Crystal, Space group, Method, Estimated energy gap [eV]
monoclinic C3H4O2N2, No. 15, ML-r2SCAN+rVV10, 4.25